Approximate values from a learned model for possibly hypothetical materials (not calculations):

orthorhombic Ca₂RhPtSn₄ (Amm2, no. 38) | ML-DFT (r2SCAN) | ε2 at 0.5 eV excluding the intraband (Drude) term 37.9
Mn6Cr5Zn (Cmmm) | ML-DFT (r2SCAN) | ε2 at 0.5 eV excluding the intraband (Drude) term 32.0
monoclinic Na₆Sr₆PaInSn₃ (Cm, no. 8) | ML-DFT (r2SCAN) | ε2 at 0.5 eV excluding the intraband (Drude) term 20.3
tetragonal HfPd₆Ge (P4/mmm, no. 123) | ML-DFT (r2SCAN) | ε2 at 0.5 eV excluding the intraband (Drude) term 22.5
trigonal Sr₂Ca₆Zn₈Ga (P-3m1, no. 164) | ML-DFT (r2SCAN) | ε2 at 0.5 eV excluding the intraband (Drude) term 108
monoclinic BaIn₂Si₂Pd₁₄Pt (Cm, no. 8) | ML-DFT (r2SCAN) | ε2 at 0.5 eV excluding the intraband (Drude) term 75
monoclinic Zn₂Ga₇Pt₄ (C2, no. 5) | ML-DFT (r2SCAN) | ε2 at 0.5 eV excluding the intraband (Drude) term 78
monoclinic Gd₁₂Ti₄Si₁₁C₁₂ (C2/m, no. 12) | ML-DFT (r2SCAN) | ε2 at 0.5 eV excluding the intraband (Drude) term 26.6